# Surrogate-model predictions for materials that may not exist (not first-principles results)

With ML-r2SCAN+U, we obtain for EuBMoO6 in P-31c (at 300 K) an isochoric heat capacity of 2.47 MJ/(m³ K).
Calculations on Sn2Pt4LaBa in P-6m2, hexagonal with ML-r²SCAN yield a permittivity at 633 nm (ε2) of 8.6.
With ML-r²SCAN, we obtain for VPt3Y2Si4 in P-4m2, tetragonal a hydrostatic bulk modulus of 152 GPa.
Calculations on ReCa4N5 in I4, tetragonal (calculated at 300 K) with ML-r²SCAN yield a heat capacity weighted anharmonic linewidth percent of frequency of 1.90.
Calculations on K2Ba8O8(O2) in P1 with ML-r2SCAN+rVV10 shifted to the HSE06 gap yield an onset of direct absorption at 10 per μm of 2.98 eV.
With ML-r²SCAN, we obtain for Mg3Ga2Sb25W20 in Ima2, orthorhombic a reflectance (633 nm) of 49.2 %.
Calculations on Ge12H16Cl2N2Na2O7S2 in C2, monoclinic with ML-r²SCAN yield a r2SCAN gap without the coupling of 3.05 eV.
Calculations on C13H11BrN2O3S in P2_1, monoclinic with ML-r²SCAN yield a refractive index of 1.71.